Estimated by a model fitted to DFT

Compound, Symmetry, System, Functional, Result
Pt, -, "Pt-site F with an adjacent Pt vacancy, fcc", ML-predicted r2SCAN, migration barrier 0.82 eV
ZrO2, P42/nmc, "interstitially diffusing Hf carrying total charge +2, tetragonal", surrogate HSE06, migration barrier 1.96 eV
Y3Al5O12, Ia-3d, "interstitial tungsten diffusion, garnet, charge 0", ML-r2SCAN, migration barrier 1.29 eV
rock-salt MgO, -, interstitial Cu in the 0 charge state, ML-estimated r2SCAN, energy barrier for diffusion (excluding formation) 0.24 eV
CaF2, Fm-3m, "Ga migration by the interstitial mechanism, fluorite-type, charge +3", ML-r2SCAN, hopping barrier for long-range diffusion 1.89 eV
C54 TiSi2, -, Ca_Si with a neighbouring V_Si, surrogate r2SCAN, migration energy 1.73 eV
3C-SiC, -, F atom at an interstitial site with charge +1, ML-estimated r2SCAN, energy barrier for diffusion (excluding formation) 2.33 eV
monoclinic HfO2, -, N(i) [-3], ML-predicted r2SCAN, migration barrier 2.29 eV